| Crystal | Symmetry | Case | Theory | Remark | Result |
|---|---|---|---|---|---|
| In0.625Ga0.375As0.875P0.125/Zn0.6875Mg0.3125S0.5Te0.5 on InP(001) | - | - | ML-HSE06 with spin–orbit coupling | this method failed a lab check | hole barrier from the first layer into the second 0.58 eV |
| Ru (10-10) (P6₃/mmc) contact to AgBr (111) (Fm-3m) | - | - | ML-r2SCAN+rVV10 with HSE06 band edges | this method failed a lab check | electron barrier 0.68 eV |
| Cd2GeTe4 | P-42m | (001) surface | ML-r2SCAN+rVV10 | - | ionization energy 5.13 eV |
| strontium cobalt carbide Sr₁₄Co₁₄C₃₉ | No. 1 | - | ML-r2SCAN+U | - | shear modulus 49 GPa |
| Bi | R-3m | dilute Ta solute | ML-r2SCAN+rVV10 | - | heat of solution from its element 3.18 eV |
| amorphous SiO₂/HfO₂ with a mixed-oxide dipole layer (50% Dy, 50% Y) | - | - | ML-r²SCAN | a learned potential made the glass; this method failed a lab check; the HfO2 is largely crystalline | threshold shift -0.390 V |
| GaAlO3 | C2/m | Si on Ga's site | ML-r2SCAN with HSE06 band edges | further charges may be stable | transition level above valence band (+1/0) 5.09 eV |
| AlGaAs (Al content 25%)/GeSn (Sn content 3.125%) heterostructure, (110) orientation, at the in-plane lattice constant of GaAs | - | - | ML-HSE06 with spin–orbit coupling | this method failed a lab check | hole barrier from the first layer into the second -0.82 eV |
| Sr₂SiSe₄ | No. 11 | - | ML-r2SCAN+rVV10 | - | electron effective mass 0.69 electron masses |
| Fe (110) on La-terminated La₂SiO₅ (010) | - | - | ML-r2SCAN+rVV10 | this method failed a lab check | work of separation 1.27 J/m² |
| amorphous Zr₀.₄₂Ti₀.₃₆Ta₀.₂₂O₂.₁₁ | - | - | ML-r²SCAN | a learned potential made the glass | static dielectric constant 24.2 |
| amorphous Al₀.₅₆La₀.₂₃Si₀.₁₄Ta₀.₀₇O₁.₆₄ | - | - | ML-r²SCAN | a learned potential made the glass | predicted gap with tail states 4.23 eV |
| amorphous Zr₀.₆₆La₀.₂₄Si₀.₁O₁.₈₈ | - | - | ML-r2SCAN+rVV10 | a learned potential made the glass | Young's modulus 114 GPa |
| SrBiCdFeO₆ | No. 7 | - | ML-r2SCAN+U | - | predicted band gap 0.92 eV |
| rhodium lead hydride Rh₃PbH | No. 221 | (111)-oriented surface | an ML model of the study of adsorption in HSE06+D4 (starting from r2SCAN+rVV10's structures) | - | adsorption energy of CO by HSE06+D4 -2.50 eV |
| TlInS₂ (10-10) (P6₃/mmc) covered by Tm₂O₃ (110) (Ia-3) | - | - | ML-r2SCAN+rVV10 | this method failed a lab check | work of separation 0.67 J/m² |
| CuAl (10-1) (C2/m) contact to 6H SiC (10-10) | - | - | ML-r2SCAN+rVV10 with HSE06 band edges | this method failed a lab check | electron barrier 1.60 eV |
| silver magnesium fluoride Ag₄MgF₇ | No. 12 | - | ML-r²SCAN | - | bulk modulus 61 GPa |
| Ag5Co2F12 | C2/m | - | ML-r2SCAN+U | - | hole mass 6.5 m_e |
| barium aluminum phosphide Ba₃Al₂P₄ | No. 15 | (101)-oriented surface | ML-r²SCAN | - | ionization energy 3.51 eV |
| amorphous Ge₀.₃₇Si₀.₂Te₀.₁₅Se₀.₂₈ | - | - | ML-r2SCAN with HSE06's shift | a learned potential made the glass; this method failed a lab check | predicted Tauc gap 0.82 eV |
| Pna21 ZnCl2(010) on Pmc21 AlInN2(110) [wurtzite (10-10)] | - | - | ML-r2SCAN+rVV10 with HSE06 band edges | - | valence offset (film less substrate) -1.59 eV |
| amorphous As60Ga12Ge28 | - | - | ML-r²SCAN | a learned potential made the glass | static dielectric constant 18.5 |
| amorphous Nb54Ti33Ta13 oxide | - | - | ML-r2SCAN with HSE06's shift | a learned potential made the glass; this method failed a lab check | predicted Tauc gap 4.13 eV |
| AlSb/Al0.25Ga0.75Sb on InAs(001) | - | - | ML-HSE06 with spin–orbit coupling | this method failed a lab check | electron barrier from the first layer into the second -0.18 eV |
| ScCuSnB2Te2Se5 | P212121 | - | ML-r²SCAN | - | hole mass 1.31 m_e |
| Hf₃SiC₂ | No. 194 | - | ML-r²SCAN | - | phonon-limited resistivity at 300 K 20.4 μΩ cm |
| Zr2OsZn | Fm-3m | - | ML-r²SCAN | - | phonon-limited resistivity at 300 K 35.8 μΩ cm |
| BaCaTi2O6 | Fm-3m | - | ML-HSE06 | - | predicted band gap 3.26 eV |
| RbMoO2F3 | Imma | - | ML-r²SCAN | - | hole mass 4.7 m_e |
| GeSn (Sn content 12.5%)/CdS heterostructure, (110) orientation, at the in-plane lattice constant of ZnSe₀.₇₅Te₀.₂₅ | - | - | ML-HSE06 with spin–orbit coupling | this method failed a lab check | hole barrier from the first layer into the second 2.02 eV |
| HfNa2 | I41/amd | - | ML-r²SCAN | - | predicted band gap 0.00 eV |